The numbers that follow are not calculations or measurements: all are machine-learned estimates of what the specified method would give. Some random noise has been added.

Modelling the S-F pair (S_i–F_O) in wurtzite BeO (P63mc) with ML-predicted HSE06, one finds that the binding energy E_b for neutral pair from neutral constituents (energy released on pairing) is 4.43 eV.
[ML-predicted HSE06] The binding energy of the complex (positive if bound) for neutral defects for Sb_O–Mn_i in bixbyite indium(III) oxide (Ia-3) is about 1.1 eV.
ML-predicted HSE06 predicts the binding energy (positive if they attract) (between neutral defects) for a pair made of a substitutional Ga impurity at the W site and a Li interstitial defect in tungstenite (WS2) (P6_3/mmc, #194) to be about 1.4 eV.
Estimated pair binding energy for neutral pair from neutral constituents (isolated defects minus complex) for the Co(i)–Pt(i) complex in rutile germanium(IV) oxide (ML-predicted HSE06): about 0.5 eV.
Checked the ML-predicted HSE06 pair binding energy for neutral defects (positive means attraction) for barium substituting for zirconium paired with a fluorine interstitial defect in monoclinic zirconia and got 0.2 eV.
What does ML-predicted HSE06 give for the binding energy Eb (energy cost of separating the pair) for neutral pair from neutral constituents of the Te_{O}–Sb_{O} center in rutile GeO2? 0.2 eV.
As for Cl on O's site next to Se on O's site in cubic Sc2O3 (Ia-3), the binding energy (positive if they attract) (between neutral defects) with ML-predicted HSE06 comes out at -0.2 eV.
Property: Eb (neutral defects, positive means attraction); system: a pair made of C replacing N and Bi replacing Si in beta-Si3N4; ML-predicted HSE06 value: about 4.2 eV.
In the ML-predicted HSE06 description of the C–Co complex (C_i–Co_i) in rhombohedral LaAlO3 (R-3c), the Eb (neutral defects, positive means attraction) is about 4.1 eV.
The value we adopt for the ML-predicted HSE06 Eb (> 0 is attractive) for neutral defects of a pair made of phosphorus on a lattice site and bromine on a lattice site (P_C–Br_C) in diamond (C) is about 0.8 eV.
With the ML-predicted HSE06 functional, the neutral-pair binding energy for the 1NN complex of a vacant S site with substitutional Mn on the W site in monolayer WS2 works out to 1.6 eV.
Property: E$_b$ (neutral pair from neutral constituents, energy cost of separating the pair); system: a pair made of Re incorporated on the Ti sublattice and vanadium incorporated on the Ti sublattice in rutile TiO$_2$ (P4$_2$/mnm); ML-predicted HSE06 value: 2.7 eV.
